| Compound | Space group | System | Theory | Remark | Result |
|---|---|---|---|---|---|
| PbZr$_{0.25}$Hf$_{0.75}$O$_3$/K$_{0.5}$Na$_{0.5}$NbO$_3$ heterojunction on SrTiO$_3$(001) | - | - | an ML model of a dielectric-dependent hybrid+SOC | this method failed a lab check | VBO (PbZr$_{0.25}$Hf$_{0.75}$O$_3$ − K$_{0.5}$Na$_{0.5}$NbO$_3$) 0.93 eV |
| ZrMo$_2$O$_8$(20-1) [C2/c]/Rb$_2$Te(111) [Fm-3m] junction | - | - | ML-r2SCAN+rVV10 with HSE06 band edges | - | VBO (ZrMo$_2$O$_8$ − Rb$_2$Te) -3.78 eV |
| largely disordered Zr$_3$Zn/Al$_2$O$_3$ stack | - | - | ML-DFT-r2SCAN | a learned potential made the glass; this method failed a lab check | effective work function of the metal on the dielectric 3.67 eV |
| tetragonal Be1 In1 Si1 U1 | P4/nmm, No. 129 | - | ML-DFT-HSE06 | - | predicted band gap 0.00 eV |
| SiSn (12.5% Sn)/GaAs$_{0.25}$P$_{0.625}$Sb$_{0.125}$ heterojunction on Si$_{0.3125}$Ge$_{0.6875}$(001) | - | - | ML-HSE06+SOC | this method failed a lab check | VBO (Si$_{0.875}$Sn$_{0.125}$ − GaAs$_{0.25}$P$_{0.625}$Sb$_{0.125}$) 0.10 eV |
| Ru5Ge4 | Pnma | (110) surface | ML-DFT-r2SCAN | - | workfunction 4.80 eV |
| tetragonal Ga1 Rh5 Zn2 | I4/mmm, No. 139 | - | ML-DFT-r2SCAN | - | shear modulus G 87 GPa |
| Na$_3$AgO$_2$(110) [Ibam]/Cu$_2$HgSiTe$_4$(110) [I-42m] junction | - | - | ML-r2SCAN+rVV10 with HSE06 band edges | - | VBO (Na$_3$AgO$_2$ − Cu$_2$HgSiTe$_4$) -0.32 eV |
| monoclinic Ac1 Br1 O4 W1 | C2/m, No. 12 | (10-1)-oriented surface, from the bulk band edges | ML-DFT-HSE06 | - | E$_{vac}$ − E$_{VBM}$ 7.79 eV |
| P42/nmc HfO2(101) on I-42d AgInSe2(110) | - | - | ML-r2SCAN+rVV10 | this method failed a lab check | work of separation 0.67 J m-2 |
| NbRu(101) [P4/mmm]/BaAg$_2$(011) [Imma] interface | - | - | ML-r2SCAN+rVV10 | this method failed a lab check | work of separation 1.96 J m-2 |
| Yb$_3$Ge$_5$ on AlGaN$_2$(0001) | - | - | ML-r2SCAN with HSE06 band edges | this method failed a lab check | barrier height Φ$_{Bn}$ 1.62 eV |
| tetragonal As1 La5 Zn2 | I4/mcm, No. 140 | - | ML-DFT-r2SCAN | - | plasma energy ħω_p 1.97 eV |
| Zr$_5$Si$_3$ on ZnO(10-10) | - | - | ML-DFT-r2SCAN | - | interfacial energy -1.41 J m-2 |
| amorphous SiO$_2$/HfO$_2$ with a mixed-oxide dipole layer (50% B, 50% Ta, 10.9×10¹⁴ cations/cm²) | - | - | ML-DFT-r2SCAN | a learned potential made the glass; this method failed a lab check; the HfO2 is largely crystalline | V$_t$ shift -0.218 V |
| melt-quenched amorphous ZnSiYO$_x$N$_y$ (Zn:Si:Y = 40:31:29, O:N = 87:13) | - | - | ML-DFT-r2SCAN | a learned potential made the glass | ε$_s$ 12.6 |